Q: What does ML-DFT-r2SCAN give for AgW23N48 (space group C2)?
A: The E$_{form}$ is -0.19 eV per atom.

Task: estimate the ML-DFT-r2SCAN result for Zr$_{2}$GeSb$_{4}$Ru$_{2}$PtO$_{2}$ (space group P1).
Answer: E$_{form}$ -1.13 eV per atom

Task: estimate the ML-DFT-r2SCAN result for U2IrAl3 (space group R-3m).
Answer: E$_{form}$ -0.57 eV per atom

Q: What does ML-DFT-r2SCAN give for ordered Hf$_{0.25}$Ti$_{0.75}$Pd$_{3}$ (space group Ia$\bar{3}$)?
A: The E$_{form}$ is -0.67 eV per atom.

Q: What does ML-rev-vdW-DF2 give for CaN$_{2}$Cl$_{2}$ (space group C2/m)?
A: The E$_{form}$ is -1.51 eV per atom.

Task: estimate the ML-DFT-r2SCAN result for HfGa$_{4}$CuBiO$_{10}$ (space group Cmc2$_{1}$).
Answer: E$_{form}$ -2.08 eV per atom

Task: estimate the ML-DFT-r2SCAN result for NpWN$_{2}$ (space group P6$_{3}$/mmc).
Answer: E$_{form}$ -1.00 eV per atom

Q: What does ML-r2SCAN+rVV10 give for PdOsS3 (space group Pna21)?
A: The E$_{form}$ is -0.36 eV per atom.